Surrogate-model predictions for possibly hypothetical materials (not first-principles results)

With ML-DFT (r2SCAN), we obtain for ordered Cu4Te0.5S2.5 in F-43m an enthalpy of formation of -0.20 eV/atom.
Calculations on La2Ni2SbP in P-6m2 with ML-DFT (r2SCAN) yield an enthalpy of formation of -1.10 eV/atom.
With ML-DFT (r2SCAN), we obtain for Ti2Ni3Pt4 in C2/m an enthalpy of formation of -0.65 eV/atom.
Calculations on CaCdF4 in I41/amd with ML-DFT (r2SCAN) yield an enthalpy of formation of -3.36 eV/atom.